Estimated by a model fitted to DFT

formula  symmetry  case  theory  remark  result
alpha-quartz SiO2  P3221  substitutional B on the Si site with a single Cr interstitial as its nearest neighbour  ML-predicted HSE06  shallow levels aren't counted  +1/0 transition level relative to the CBM (downward) 3.53 eV
monoclinic HfO2  -  Sn in place of one Hf atom beside substitutional P on the Hf sublattice  estimated HSE06  -  defect-pair binding energy for P_Hf(-3) + Sn_Hf(-2) → P_Hf–Sn_Hf(-5) -0.45 eV